film of orthorhombic GaO2H (100) on cubic SrZrO3 (100) | ML-r²SCAN+rVV10 with HSE06 band edges | valence band offset Ev(GaO2H) − Ev(SrZrO3): -1.57 eV